Calculated results with some random noise added

Crystal & Space group & System & Functional & Remark & Result \\
\hline
magnesium oxide & - & Ga–Li defect pair ($\mathrm{Ga_{Mg}}$–$\mathrm{Li_{Mg}}$) & approximate HSE06 & - & (0/2−) transition level above the valence band 6.2 eV \\
baddeleyite-type hafnia & - & S–Ta defect pair ($\mathrm{S_{O}}$–$\mathrm{Ta_{Hf}}$) & approximate HSE06 & S_O–Ta_Hf(+5) may not be converged; the host may rearrange around S_O–Ta_Hf(+5); a level of S_O–Ta_Hf may be missing & (5+/3+) transition level above the valence band 1.56 eV \\
indium phosphide & - & P–Zn defect pair ($\mathrm{P_{In}}$–$\mathrm{Zn_{In}}$) & approximate HSE06 & - & (0/−) acceptor level above the valence band 1.3 eV \\
hexagonal lanthana & - & Zr–O defect pair ($\mathrm{Zr_{La}}$–$\mathrm{O_{i}}$) & approximate HSE06 & the host may rearrange around Zr_La–O_i(-3) & (−/3−) transition level above the valence band 5.14 eV \\
ordered Hf$_{0.5}$Zr$_{0.5}$O$_2$ & Pc & vacancy–H defect pair ($\mathrm{V_{Hf}}$–$\mathrm{H_{i}}$), an ordered alloy & approximate HSE06 & - & (−/3−) transition level above the valence band 1.58 eV \\
4H-silicon carbide & - & P–C defect pair ($\mathrm{P_{C}}$–$\mathrm{C_{i}}$) & approximate HSE06 & - & (2+/+) double donor level above the valence band 0.84 eV \\
quartz (silica) & P3$_2$21 & C–C defect pair ($\mathrm{C_{Si}}$–$\mathrm{C_{Si}}$) & approximate HSE06 & C_Si–C_Si(0) may not be converged & (+/0) donor level above the valence band 2.44 eV \\
alpha-quartz germania & - & Al–Y defect pair ($\mathrm{Al_{Ge}}$–$\mathrm{Y_{Ge}}$) & approximate HSE06 & Al_Ge–Y_Ge can rearrange into a lower defect & (−/2−) double acceptor level above the valence band 3.67 eV \\
alpha-aluminum oxide & R$\bar{3}$c & Cl–Ga defect pair ($\mathrm{Cl_{O}}$–$\mathrm{Ga_{Al}}$) & approximate HSE06 & - & (+/−) transition level above the valence band 6.51 eV \\
zirconium silicate & I4$_1$/amd & F–vacancy defect pair ($\mathrm{F_{O}}$–$\mathrm{V_{Si}}$) & approximate HSE06 & F_O–v_Si(+1) can rearrange into a lower defect; the host may rearrange around F_O–v_Si(+1); F_O–v_Si can rearrange into a lower defect & (+/0) donor level above the valence band 1.74 eV \\
zinc-blende ZnS & - & Zn vacancy ($\mathrm{V_{Zn}}$) & approximate HSE06 & - & (0/2−) transition level above the valence band 1.07 eV \\
monoclinic zirconium dioxide & - & F–F defect pair ($\mathrm{F_{O}}$–$\mathrm{F_{i}}$) & approximate HSE06 & F_O–F_i can rearrange into a lower defect & (0/−) acceptor level above the valence band 5.45 eV \\
beta-silicon nitride & - & B–O defect pair ($\mathrm{B_{Si}}$–$\mathrm{O_{N}}$) & approximate HSE06 & - & (0/2−) transition level above the valence band 4.98 eV \\
zinc-blende boron nitride & - & C–O defect pair ($\mathrm{C_{B}}$–$\mathrm{O_{N}}$) & approximate HSE06 & - & (+/0) donor level above the valence band 3.79 eV \\
cubic scandia & - & H in an interstitial position ($\mathrm{H_{i}}$) & approximate HSE06 & - & (+/−) transition level above the valence band 3.68 eV \\